Estimated by a model fitted to DFT

estimated r²SCAN+rVV10 gives tetragonal CoPt(101) deposited on hexagonal lithium peroxide (0001) (remark: this method failed a lab check: work of separation) a work of separation per unit area of 0.96 J m⁻².